Values estimated by a neural network:

When HfLa6In5 in C2/m is calculated with ML-DFT (r2SCAN), the estimated electronic band gap is 0.00 eV.
When (Ba,Cs)Ox-inserted amorphous SiO2/HfO2 (inserted cations: 75% Ba, 25% Cs) is calculated with ML-DFT (r2SCAN) (remark: a learned potential made the glass; this method failed a lab check; the HfO2 is largely crystalline), the Vth shift is -1.566 V.
We ran ML-DFT (r2SCAN) on a dilute Te impurity in face-centered tetragonal In and found that its solution energy relative to the elemental solute is 0.04 eV.
We ran ML-r2SCAN with HSE06 band edges on the AlGaN2 (0001)–ErH2 interface (remark: this method failed a lab check; 4f levels left out) and found that its barrier height ΦBn is 1.03 eV.
We ran ML-DFT (r2SCAN) on the (013) surface of FeNiGe in Pnma and found that its work function Φ is 4.67 eV.
When the (110) surface of PrRh2Zn2 in P4/nmm is calculated with ML-DFT (r2SCAN), the surface energy σ is 1.43 J/m².
When amorphous Si-Mg-Sc-O-N (cation ratio Si:Mg:Sc = 49:38:13, N/(N+O) = 0.24) is calculated with ML-DFT (r2SCAN) (remark: a learned potential made the glass), the form. energy is -2.54 eV per atom.
We ran ML-HSE06 on a learned potential's paths on Mg migration by the interstitial mechanism in MgS in F-43m (charge: 2, path: the easiest) and found that its activation barrier for hopping is 1.06 eV.
We ran ML-r2SCAN+rVV10 on hexagonal CdSe (11-20) on tetragonal MoO2 (101) (remark: this method failed a lab check) and found that its separation work is 0.85 J/m².
We ran ML-r2SCAN+rVV10 on the TiS2/monolayer WS2 junction and found that its rigid work of separation is 0.28 J/m².
When the WSi2 (110)/monolayer Bi2Te3 junction is calculated with ML-r2SCAN+rVV10, the rigid work of separation is 1.29 J/m².
When amorphous Si-Sc-Sr-Ti-O-N (cation ratio Si:Sc:Sr:Ti = 53:29:11:7, N/(N+O) = 0.34) is calculated with ML-DFT (r2SCAN) (remark: a learned potential made the glass), the form. energy is -2.53 eV per atom.
We ran ML-DFT (r2SCAN) on PtCoY in P-62m and found that its estimated electronic band gap is 0.00 eV.
We ran ML-DFT (r2SCAN) on (Sc,Hg)Ox-inserted amorphous SiO2/HfO2 (inserted cations: 75% Sc, 25% Hg) (remark: a learned potential made the glass; this method failed a lab check; the HfO2 is largely crystalline) and found that its Vth shift is -0.488 V.
When the C-terminated WC (0001)/Sb (0001) interface is calculated with ML-r2SCAN+rVV10 (remark: this method failed a lab check), the ideal work of separation (W_sep) is 1.75 J/m².
We ran ML-DFT (r2SCAN) on crystalline OsRh on amorphous HfSiO4 (remark: a learned potential made the glass; this method failed a lab check) and found that its WF_eff is 5.14 eV.
When Bi2Te3 in C222 is calculated with ML-DFT-PBEsol, the shear modulus of elasticity is 15.8 GPa.
When Zn5OS4 in R-3m is calculated with ML-DFT (r2SCAN), the shear modulus of elasticity is 38.4 GPa.
When hexagonal Si3N4 (11-20) on a trigonal Pr2O3 (01-11) substrate is calculated with ML-r2SCAN+rVV10 with HSE06 band edges (remark: 4f levels left out), the valence band offset (Si3N4 relative to Pr2O3) is 0.70 eV.
When C7H10O6 in I-4m2 is calculated with ML-hybrid DFT (HSE06), the ion-clamped dielectric constant is 2.32.
When amorphous TiTaOx (Ti:Ta = 87:13) is calculated with ML-r2SCAN+rVV10 (remark: a learned potential made the glass), the energy of formation from the elements is -3.25 eV per atom.
We ran ML-r2SCAN+rVV10 with HSE06 band edges on lithium replacing calcium in Ca3Sb2 in P-3m1 (remark: further charges may be stable) and found that its (0/−1) acceptor level above the valence band is 0.02 eV.
We ran ML-DFT (r2SCAN) on RuNAu in P4/nmm and found that its shear modulus of elasticity is 71 GPa.
When CuBe3CoO5 in R3m is calculated with ML-hybrid DFT (HSE06), the ion-clamped dielectric constant is 4.25.